{"formula": "TaN on AlGaN2(000-1)", "xc": "ML-r2SCAN", "areal energy density of the interface [J m⁻²]": -1.24}
{"formula": "HfGa3 on Si(111), with segregated In", "xc": "ML-r2SCAN", "areal energy density of the interface [J m⁻²]": 1.06}
{"formula": "TiIr on AlGaSb₂(001)", "xc": "ML-r2SCAN", "areal energy density of the interface [J m⁻²]": 0.69}
{"formula": "MoN on ZnSe(001)", "xc": "ML-r2SCAN", "areal energy density of the interface [J m⁻²]": -2.19}
{"formula": "Nb₅Si₃ on BP(110)", "xc": "ML-r2SCAN", "areal energy density of the interface [J m⁻²]": 1.90}
{"formula": "Nb₆C₅ on BP(001)", "xc": "ML-r2SCAN", "areal energy density of the interface [J m⁻²]": 1.62}
{"formula": "ZrCr₂ on AlGaAs₂(001)", "xc": "ML-r2SCAN", "areal energy density of the interface [J m⁻²]": 0.01}
{"formula": "TiFe on InGaP₂(001)", "xc": "ML-r2SCAN", "areal energy density of the interface [J m⁻²]": 0.21}
{"formula": "YCu₅ on InAlAs₂(110)", "xc": "ML-r2SCAN", "areal energy density of the interface [J m⁻²]": 0.25}
{"formula": "VN on CdSe(101̄0)", "xc": "ML-r2SCAN", "areal energy density of the interface [J m⁻²]": 0.62}
{"formula": "Y3Si5 on AlSb(001)", "xc": "ML-r2SCAN", "areal energy density of the interface [J m⁻²]": 0.31}
{"formula": "NiB on diamond(100)", "xc": "ML-r2SCAN", "areal energy density of the interface [J m⁻²]": 3.67}
{"formula": "IrGe on N-terminated diamond(100)", "xc": "ML-r2SCAN", "areal energy density of the interface [J m⁻²]": 3.77}
{"formula": "K on GaN(101̄0)", "xc": "ML-r2SCAN", "areal energy density of the interface [J m⁻²]": 1.45}
{"formula": "La₂Sn₅ on 4H-SiC(0001)", "xc": "ML-r2SCAN", "areal energy density of the interface [J m⁻²]": 1.49}
{"formula": "Ni₃Si on GaP(110)", "xc": "ML-r2SCAN", "areal energy density of the interface [J m⁻²]": 1.09}